# Predictions of a model fitted to DFT for materials that may not exist (not calculations)

Re(0001) on YAlO3(100) (orthorhombic perovskite structure) | ML-r2SCAN+rVV10 with HSE06 band edges | Schottky barrier to the conduction band 3.21 eV
scandium nitride (001) (rock salt structure)–bismuth(0001) interface | ML-r2SCAN+rVV10 with HSE06 band edges | Schottky barrier to the conduction band 0.30 eV
bismuth oxide (010) (bismite structure)–zinc(0001) interface | ML-r2SCAN+rVV10 with HSE06 band edges | Schottky barrier to the conduction band 1.08 eV
CuPd(110) on Bi2O3(010) (bismite structure) | ML-r2SCAN+rVV10 with HSE06 band edges | Schottky barrier to the conduction band 1.48 eV
Pd(001) on Na2O(110) (antifluorite structure) | ML-r2SCAN+rVV10 with HSE06 band edges | Schottky barrier to the conduction band 1.36 eV
Na(110) on Si2N2O(110) (sinoite structure) | ML-r2SCAN+rVV10 with HSE06 band edges | Schottky barrier to the conduction band 3.15 eV
Ca(001) on LaOBr(001) (matlockite structure) | ML-r2SCAN+rVV10 with HSE06 band edges | Schottky barrier to the conduction band 0.42 eV
Ni(111) on Ti-ended CaTiO3(010) (orthorhombic perovskite structure) | ML-r2SCAN+rVV10 with HSE06 band edges | Schottky barrier to the conduction band 0.57 eV
silicon carbide (10$\bar{1}$0) (4H structure)–Cu$_3$Au(111) interface | ML-r2SCAN+rVV10 with HSE06 band edges | Schottky barrier to the conduction band 1.79 eV
yttrium fluoride (111) (β-YF3 structure)–zinc(0001) interface | ML-r2SCAN+rVV10 with HSE06 band edges | Schottky barrier to the conduction band 4.01 eV
Hf-terminated strontium hafnate (101) (orthorhombic perovskite structure)–thallium(0001) interface | ML-r2SCAN+rVV10 with HSE06 band edges | Schottky barrier to the conduction band 2.36 eV
CoAl(110) on BaWO4(001) (scheelite structure) | ML-r2SCAN+rVV10 with HSE06 band edges | Schottky barrier to the conduction band 1.90 eV
tungsten trioxide (010) (monoclinic tungsten trioxide structure)–CuZn(110) interface | ML-r2SCAN+rVV10 with HSE06 band edges | Schottky barrier to the conduction band 0.02 eV
lanthanum oxychloride (001) (matlockite structure)–copper(001) interface | ML-r2SCAN+rVV10 with HSE06 band edges | Schottky barrier to the conduction band 1.57 eV
niobium pentoxide (111) (B-type pentoxide structure)–nickel(001) interface | ML-r2SCAN+rVV10 with HSE06 band edges | Schottky barrier to the conduction band 0.56 eV
Os(0001) on SrO-ended SrTiO3(001) (cubic perovskite structure) | ML-r2SCAN+rVV10 with HSE06 band edges | Schottky barrier to the conduction band 1.75 eV